Output of a DFT surrogate for possibly hypothetical materials (not calculations).

Within ML-r2SCAN with hybrid band edges, Si2Y2O7 deposited on 3C-SiC (remark: a learned potential made the glass; this method failed a lab check) is found to have a conduction band offset ΔEc (positive if lower in 3C-SiC) of 3.17 eV.
the junction between GaAs0.5Sb0.5 and GaAs grown on AlAs0.4375Sb0.5625(001) was studied in ML-HSE06 + SOC (remark: this method failed a lab check), where its valence band offset ΔEv (positive if lower in GaAs) equals 0.16 eV.
Within ML-r2SCAN+rVV10 with HSE06 band edges, the interface between Sb(0001) and CaF2(111) is found to have a φBn of 4.31 eV.
Within ML-r2SCAN+rVV10 with HSE06 band edges, the NbC(100)/ML HfSe2 contact (remark: this method failed a lab check) is found to have a φBn of 0.19 eV.
Within ML-DFT-r2SCAN, La2MnS4 (No. 36) is found to have a predicted bandgap of 1.18 eV.
Within ML-r2SCAN and r2SCAN+rVV10, RaY2Se4 (No. 62) is found to have a static εr of 14.3.
The (11-22) facet of PtRhTe3 (No. 186) was studied in ML-DFT-r2SCAN, where its E_vac − EF equals 4.86 eV.
monolayer BiOCl on Cd(0001) was studied in ML-r2SCAN+rVV10 with HSE06 band edges (remark: this method failed a lab check), where its φBn equals -0.36 eV.
Within ML-DFT-r2SCAN, Sb3Be deposited on Al2O3 (remark: a learned potential made the glass) is found to have an unrelaxed work of adhesion of 1.04 J/m^2.
amorphous Si67C33 at 2.208 g/cm³ was studied in ML-r2SCAN+rVV10 (remark: a learned potential made the glass), where its elastic modulus (E) equals 126 GPa.
Ni5Pt2Ge (No. 139) was studied in ML-DFT-r2SCAN, where its formation enthalpy equals -0.15 eV per atom.
a TaB(010) contact on LaCuOS(001) was studied in ML-r2SCAN+rVV10 with HSE06 band edges (remark: this method failed a lab check), where its φBn equals 1.28 eV.
Ca3La9MgF3 (No. 12) was studied in ML-DFT-r2SCAN, where its predicted bandgap equals 0.00 eV.
VSnMoAsPd4 (No. 123) was studied in ML-DFT-r2SCAN, where its predicted bandgap equals 0.00 eV.
RbAuUSe2S (No. 12) was studied in ML-r2SCAN+rVV10, where its predicted bandgap equals 0.45 eV.
Ca3Y9AlCdSiSb15 (No. 186) was studied in ML-r2SCAN+rVV10, where its formation enthalpy equals -1.07 eV per atom.
Within ML-r2SCANh, In2GaAsSe5 (No. 8) is found to have a predicted bandgap of 1.31 eV.
Within ML-DFT-r2SCAN, the (-111) facet of Sr2CaHg2PdS6 (No. 1) is found to have a VBM depth below vacuum of 5.13 eV.
A neutral vacant N site in V5Zr3N8 (No. 166) (nitrogen-rich environment) was studied in ML-DFT-r2SCAN, where its formation energy equals 2.13 eV.
C5H9N2S8Y (C2221) was studied in ML-r2SCAN+rVV10 (remark: without LO-TO splitting), where its highest Γ-point phonon frequency equals 3611 cm^-1.
BaAgSF (No. 129) was studied in ML-DFT-r2SCAN, where its effective mass of electrons equals 0.38 m₀.
Within ML-DFT-r2SCAN, Ca2Ga3Ag3Pt2Rh (No. 15) is found to have a predicted bandgap of 0.00 eV.
BL NbRhTe4 was studied in ML-r2SCAN+rVV10 (remark: this method failed a lab check), where its work of separation equals 0.367 J/m^2.
Within ML-r2SCAN with HSE06 band edges, Cu at the Mg position in CaMg3CN4 (No. 88) (at the chemical potential limit most favorable to the defect) (remark: further charges may be stable) is found to have a defect formation energy with EF halfway between the VBM and CBM of 2.09 eV.
Within ML-DFT-r2SCAN, Sb in Ni at 550 K is found to have a free energy change per solute atom on segregation from the bulk to grain boundaries of -0.74 eV.
the junction between In0.4375Ga0.5625As0.6875P0.3125 and Al0.6875Ga0.3125As grown on Si(110) was studied in ML-HSE06 + SOC (remark: this method failed a lab check), where its conduction band offset ΔEc (positive if lower in In0.4375Ga0.5625As0.6875P0.3125) equals 0.13 eV.
Nb(110) on Y2O3(110) (bixbyite structure) was studied in ML-r2SCAN+rVV10 with HSE06 band edges, where its φBn equals 1.54 eV.
NaSr2Bi (No. 225) was studied in ML-r2SCANh, where its predicted bandgap equals 0.09 eV.
Within ML-DFT-r2SCAN, ZnScAlS4 (No. 74) is found to have an ε∞ (r2SCAN) of 6.42.
Within ML-r2SCAN+rVV10 with HSE06 band edges, a NbTe2(10-1) contact on Sr2PdO3(001) (remark: this method failed a lab check) is found to have a φBn of 1.10 eV.
Within ML-r2SCAN with HSE06 band edges, La at the Ca position in ordered Sr0.5Ca0.5O (No. 8) (at the chemical potential limit most favorable to the defect) (remark: further charges may be stable) is found to have a defect formation energy with EF halfway between the VBM and CBM of -1.37 eV.
Ca2Mn2Zn2As2Te3 (No. 119) was studied in ML-r2SCAN+rVV10, where its G equals 21.1 GPa.